Estimated by a model fitted to DFT

{"formula": "RuO2 (101) [P4_2/mnm] grown on LaSe (100) [Fm-3m]", "xc": "ML-predicted r2SCAN+rVV10", "W_sep [J m-2]": 2.77}
{"formula": "Ta2Si (101) [I4/mcm] grown on TiB2 (10-11) [P6/mmm]", "xc": "ML-predicted r2SCAN+rVV10", "W_sep [J m-2]": 4.27}
{"formula": "NdMg2 (100) [Fd-3m] grown on SrNb4O6 (001) [P4/mmm]", "xc": "ML-predicted r2SCAN+rVV10", "W_sep [J m-2]": 1.99}
{"formula": "Zr3Ge (100) [P4_2/n] grown on K (110) [Im-3m]", "xc": "ML-predicted r2SCAN+rVV10", "W_sep [J m-2]": 0.9}
{"formula": "Co (0001) [P6_3/mmc] grown on InTe (100) [Fm-3m]", "xc": "ML-predicted r2SCAN+rVV10", "W_sep [J m-2]": 1.84}
{"formula": "Mo2N (001)/Ga (010) interface", "xc": "ML-predicted r2SCAN+rVV10", "remark": "this method has passed no lab check, and failed one on pairs that react", "W_sep [J m-2]": 2.48}
{"formula": "R-3m HgIn(10-14) on Cmcm TiSi2(010)", "xc": "ML-predicted r2SCAN+rVV10", "W_sep [J m-2]": 1.97}
{"formula": "Al-terminated LiAlO2 (101)/TiN (001) interface", "xc": "ML-predicted r2SCAN+rVV10", "remark": "this method failed a lab check: a work of adhesion's change between two substrates", "W_sep [J m-2]": 1.24}
{"formula": "ThRh3 (111) [Pm-3m] grown on HfIr3 (111) [Pm-3m]", "xc": "ML-predicted r2SCAN+rVV10", "W_sep [J m-2]": 4.94}
{"formula": "CdSiAs2 (110) [I-42d] grown on LuN (100) [Fm-3m]", "xc": "ML-predicted r2SCAN+rVV10", "W_sep [J m-2]": 0.66}
{"formula": "Fm-3m Rb2PbCl6(110) on P-3m1 Pr2O2Se(0001)", "xc": "ML-predicted r2SCAN+rVV10", "W_sep [J m-2]": 0.95}
{"formula": "GaS (0001) [P6_3/mmc] grown on SiC (111)A [F-43m]", "xc": "ML-predicted r2SCAN+rVV10", "W_sep [J m-2]": 0.71}
{"formula": "MoSe2 (0001) [P6_3/mmc] grown on Ho2O2Se (0001) [P-3m1]", "xc": "ML-predicted r2SCAN+rVV10", "W_sep [J m-2]": 0.36}
{"formula": "FePt (001) [P4/mmm] grown on Cr3C (011) [Pnma]", "xc": "ML-predicted r2SCAN+rVV10", "W_sep [J m-2]": 5.21}
{"formula": "Ta3N5 (011)/Fe (110) interface", "xc": "ML-predicted r2SCAN+rVV10", "remark": "this method failed its lab check", "W_sep [J m-2]": 2.45}
{"formula": "NbSi2 (10-11) [P6_222] grown on NaHoS2 (10-11) [R-3m]", "xc": "ML-predicted r2SCAN+rVV10", "remark": "this method failed a lab check: work of separation", "W_sep [J m-2]": 1.18}